amorphous SnO2–TeO2–MgO–SiO2 (72 mol% SnO2, 13 mol% TeO2, 8 mol% MgO, 7 mol% SiO2) | ML-r2SCAN+rVV10 (remark: a learned potential made the glass) | Young's modulus: 109 GPa
CaRh6Sb4 (#187) | ML-r2SCAN | formation energy: -0.60 eV per atom
TeO3 (#113) | ML-r2SCAN | formation energy: -0.88 eV per atom
Cd8As2S5 (#12), neutral V_S, S-rich | ML-r2SCAN | formation energy: 2.53 eV
amorphous ZrO2–P2O5–B2O3 (65.8 mol% ZrO2, 20.8 mol% P2O5, 13.4 mol% B2O3) | ML-r2SCAN+rVV10 (remark: a learned potential made the glass) | formation energy: -3.07 eV/atom
SrAl12O19 (#186) | ML-r2SCAN | static dielectric constant: 12.3
C14H17N3O3 (#2), at 300 K | ML-r2SCAN+rVV10 | isotopically pure lattice thermal conductivity: 1.61 W/(m K)
Sb(0001) in contact with rhombohedral perovskite-type LaAlO3(10−10) | ML-r2SCAN+rVV10 (remark: this method failed a lab check) | work of separation: 0.34 J/m²
BiScO3–SrTi0.25Zr0.75O3 heterointerface, strained to SrZrO3 (001) | an ML model of a dielectric-dependent hybrid with spin–orbit coupling (remark: this method failed a lab check) | electron barrier from the first layer into the second: 0.37 eV
Nd2Nb2C3 (#12) | ML-r2SCAN, quasi-harmonic to first order | mean linear thermal expansion at 300 K by r2SCAN: 6.2 10⁻⁶/K
YNbO4 (C2/c), (010) surface | ML-r2SCAN | ionization energy: 7.79 eV
NbON (C2/m) | ML-r2SCAN | formation energy: -1.95 eV per atom
amorphous ZrO2–La2O3 (92.5 mol% ZrO2, 7.5 mol% La2O3) | ML-r2SCAN with HSE06's shift (remark: a learned potential made the glass; this method failed a lab check) | predicted Tauc gap: 5.14 eV
CaCdVO3Te (#129) | ML-r2SCAN | formation energy: -2.15 eV per atom
Nb3Mn4Ca4 (Immm), (110) surface | ML-r2SCAN | surface energy: 0.87 J/m²
SrTiO3–CaHfO3 heterointerface, strained to Sr0.5Ca0.5GeO3 (001) | an ML model of a dielectric-dependent hybrid with spin–orbit coupling (remark: this method failed a lab check) | electron barrier from the first layer into the second: 2.63 eV
BaGe3PdPt3 (#189), neutral V_Pd, Pd-rich | ML-r2SCAN | formation energy: 1.11 eV
TiAl(101) on K-ended KMgF3(001) (cubic perovskite structure) | ML-r2SCAN+rVV10 with HSE06 band edges | electron barrier: 3.34 eV
AgMg2GaS4 (#31) | ML-r2SCAN | shear modulus: 20.4 GPa
Y2Mn5Co12 (#225) | ML-PBEsol | shear modulus: 80 GPa
amorphous Ta65Pt35 oxide | ML-r2SCAN with HSE06's shift (remark: a learned potential made the glass; this method failed a lab check) | predicted Tauc gap: 4.12 eV
TiRu(110) on a Ni3S2(01-12) substrate, fit 2 | ML-r2SCAN+rVV10 (remark: this method failed a lab check) | work of separation: 3.49 J/m²
Al3O3(PO4) (#5), (20-1) slab | an ML model of the study of adsorption in HSE06 (starting from r2SCAN's structures) | adsorption energy of F by HSE06: 1.08 eV
Ti3SiO6 (#11) | ML-r2SCAN+U and HSE06 | electronic permittivity: 5.09